# Machine-learning estimates for possibly hypothetical materials (not simulated directly)

compound  symmetry  method  result
Al3Rb4K2F15  P4/mmm  ML-DFT (r2SCAN)  electronic contribution to the dielectric constant from r2SCAN 1.95
columbite cobalt(II) niobate  -  ML-HSE06, on the structure from r2SCAN+U  ion-clamped dielectric constant from the HSE06 hybrid functional 5.02